| Crystal | Symmetry | Functional | Predicted E<sub>gap</sub> [eV] |
|---|---|---|---|
| orthorhombic Y<sub>8</sub>Sc<sub>2</sub>Ti<sub>2</sub>AuSe<sub>14</sub> | Fdd2 | ML-HSE06 hybrid DFT | 0.57 |
| monoclinic GdGeF<sub>7</sub> | P2<sub>1</sub> | ML-HSE06 hybrid DFT | 8.52 |
| tetragonal Sr<sub>2</sub>Be<sub>2</sub>Sn<sub>3</sub>Ge<sub>3</sub>P<sub>8</sub> | I4/mmm | ML-HSE06 hybrid DFT | 0.15 |
| monoclinic Cs<sub>4</sub>Cd<sub>2</sub>SiSn | P2<sub>1</sub> | ML-HSE06 hybrid DFT | 0.71 |
| KNaLiCd2Cl7 | C2 | ML-HSE06 hybrid DFT | 4.94 |
| tetragonal Au<sub>4</sub>SnTe<sub>4</sub> | I-42m | ML-DD-r²SCANH with spin-orbit coupling | 0.51 |
| orthorhombic BiPSe<sub>4</sub> | Ibca | ML-HSE06 hybrid DFT | 1.47 |
| orthorhombic BaSb | P2<sub>1</sub>2<sub>1</sub>2<sub>1</sub> | ML-HSE06 hybrid DFT | 0.83 |
| triclinic HgIn<sub>2</sub>S<sub>4</sub> (mercury indium sulfide) | P-1 | ML-HSE06 hybrid DFT | 2.01 |
| tetragonal Ca<sub>2</sub>SiMn<sub>2</sub>O<sub>7</sub> | P-42<sub>1</sub>m | ML-HSE06 hybrid DFT | 2.78 |
| Rb2Ta4O11 | R-3c | ML-HSE06 hybrid DFT | 4.93 |
| rhombohedral PaHOI | R3m | ML-HSE06 hybrid DFT | 1.54 |
| trigonal La<sub>2</sub>MgAu<sub>4</sub>Sn | P-3m1 | ML-HSE06 hybrid DFT | 0.00 |
| Sr3SnCl8 | I4/mmm | ML-HSE06 hybrid DFT | 4.69 |
| tetragonal Fr<sub>4</sub>CoO<sub>4</sub> | I-42m | ML-HSE06 hybrid DFT | 2.97 |
| ScNbMo14 | Cmmm | ML-HSE06 hybrid DFT | 0.00 |